| compound | space group | case | functional | remark | result |
|---|---|---|---|---|---|
| orthorhombic Hf2CuN3 | Cmcm | N-site vacancy | ML-DFT-HSE06 | further charges may be stable | transition level above valence band (+1/0) 1.6 eV |
| I4/mmm In(001) on I41/amd SrCu2O2(100) | - | - | ML-r2SCAN+rVV10 | this method failed a lab check | work of separation 1.0 J/m² |
| orthorhombic W3Cu6Ta9ScZr | Pmm2 | - | ML-DFT-r2SCAN | - | shear modulus 66 GPa |
| orthorhombic V3CsTe3O14 | Pbcm | - | ML-DFT-HSE06 | - | estimated band gap 3.5 eV |
| Sr3P4(110) [Fdd2]/Ba2ZrO4(001) [I4/mmm] interface | - | - | ML-r2SCAN+rVV10 with HSE06 band edges | - | valence offset (film less substrate) 2.0 eV |
| rhombohedral GeSc2MgPd4 | R-3m | - | ML-DFT-r2SCAN | - | plasma frequency 4.7 eV |
| tetragonal Zn4Pd11Ni | P-42m | Ni_Zn + Zn_Ni antisite pair, charge: 0 | ML-DFT-r2SCAN | - | energy to exchange two nearby atoms 0.0 eV |
| Sr0.5Pb0.5Hf0.5Ti0.5O3/BiAl0.5Y0.5O3 on GdScO3(001) | - | - | an ML model of a dielectric-dependent hybrid + SOC | this method failed a lab check | hole barrier from the first layer into the second 0.3 eV |
| interface of β-AlGaO3 with β-Al0.25In0.5Ga1.25O3, coherently strained to (010)-oriented β-Al0.5Ga1.5O3 | - | - | an ML model of a dielectric-dependent hybrid + SOC | this method failed a lab check | electron barrier from the first layer into the second -1.5 eV |
| In0.125Ga0.875Sb/GaAs0.625Sb0.375 on In0.125Al0.875Sb(001) | - | - | ML-HSE06 + SOC | this method failed a lab check | electron barrier from the first layer into the second -0.5 eV |
| LaMg3P3 | R-3 | at 300 K | ML-r2SCAN+rVV10 | - | isotopically pure lattice thermal conductivity 5 W/(m K) |
| C2/c MgGeO3(110) on I-42d CuInS2(101) | - | - | ML-r2SCAN+rVV10 with HSE06 band edges | - | valence offset (film less substrate) -2.9 eV |
| cubic SnPdTh | F-43m | - | ML-G0W0 with spin-orbit coupling | - | estimated band gap 0.4 eV |
| orthorhombic SnTi3O8 | Cmmm | - | ML-HSE06, on the structure from r2SCANh | - | electronic permittivity in HSE06 5.4 |
| Na2PbBeI6 | Cmc21 | - | ML-DFT-HSE06 | - | estimated band gap 3.8 eV |
| Im-3m Mo(100) on Cmce KO(111) | - | - | ML-r2SCAN+rVV10 | this method failed a lab check | work of separation 0.9 J/m² |
| orthorhombic Ag5Cu5V6 | Cmmm | - | ML-DFT-r2SCAN | - | mean linear thermal expansion at 300 K 14 ppm/K |
| Er5Ga3/4H-SiC(000-1) | - | - | ML-r2SCAN with HSE06 band edges | this method failed a lab check; 4f levels left out | electron barrier 1.8 eV |
| interface of In0.25Al0.75Sb with In0.4375Al0.5625As, coherently strained to (110)-oriented GaSb | - | - | ML-HSE06 + SOC | this method failed a lab check | hole barrier from the first layer into the second 0.6 eV |
| tetragonal Ni2CaSi2 | I4/mmm | - | ML-DFT-r2SCAN | - | phonon-limited resistivity at 300 K 14 μΩ cm |
| monolayer BiOCl on Sn(101) | - | - | ML-r2SCAN+rVV10 with HSE06 band edges | this method failed a lab check | electron barrier -0.2 eV |
| Ca15Ho3Co3Ru2W | P4/mmm | - | ML-DFT-r2SCAN | - | bulk modulus 29 GPa |
| Ga4Sb3As | C2 | As vacancy | ML-DD-RSH-CAM | further charges may be stable | transition level above valence band (0/-1) 0.4 eV |
| orthorhombic MoFe2O6 | Pmma | (001) surface plane | ML-DFT-r2SCAN | - | ionization energy 7.2 eV |
| crystalline AlW/a-ZrO2, with 4.5 O/nm² at the interface | - | - | ML-DFT-r2SCAN | a learned potential made the glass | unrelaxed work of separation 3.5 J/m² |
| amorphous Co52Hf35Ni8Al5 alloy (at.%) | - | - | ML-DFT-r2SCAN | a learned potential made the glass; the modulus is about 15% above a fully relaxed glass's | Young's modulus 124 GPa |
| FrCdAuS2 | Cmme | - | ML-r2SCAN+rVV10 | - | shear modulus 10 GPa |
| Ba0.5Ca0.5Hf0.25Sn0.75O3/SrHf0.25Ge0.75O3 on SrTiO3(001) | - | - | an ML model of a dielectric-dependent hybrid + SOC | this method failed a lab check | hole barrier from the first layer into the second -0.6 eV |
| FeNi(101) [P4/mmm]/BeS(100) [F-43m] stack | - | - | ML-r2SCAN+rVV10 | this method failed a lab check | work of separation 1.7 J/m² |
| TiRh3 on 4H-SiC(000-1) | - | - | ML-r2SCAN with HSE06 band edges | this method failed a lab check | electron barrier 1.3 eV |
| a-HfO2–SiO2–Al2O3–Sc2O3 (78.3 mol% HfO2, 13 mol% SiO2, 4.9 mol% Al2O3, 3.8 mol% Sc2O3) | - | - | ML-r2SCAN+rVV10 | a learned potential made the glass | density 7.8 g/cm³ |
| tetragonal SmZr2Si3MoPt2 | P4/nmm | - | ML-DFT-r2SCAN | - | formation energy -1.0 eV/atom |